Y₅PSe₄ (No. 139) by ML-r2SCAN → interband contribution to ε_2 at 5 eV 7.41
Mg3Ni2In4 (C2/m) by ML-r2SCAN → reflectance at 633 nm 65.3 %
Rb₂LuSi₄O₁₀F (No. 11) by ML-r²SCAN shifted to the HSE06 gap → reciprocal dispersive power 77
P63mc GaN(10-10) on Fm-3m TaN(100) by ML-r²SCAN+rVV10 → shortest distance across the interface 2.05 Å
Ca₂ZnAl (No. 225) by ML-r2SCAN → interband contribution to ε_2 at 1 eV 9.0
I4/mmm La2O2Te(103) on Fd-3m Si(100) by ML-r²SCAN+rVV10 → interface dipole -2.00 eV
CeAl₇Zn₂CdGa₄ (No. 8) by ML-r2SCAN → μ_0M_s 0.019 T
SmPtCd (No. 189) by ML-r2SCAN → percentage of solar radiation absorbed by an opaque slab 41.1 %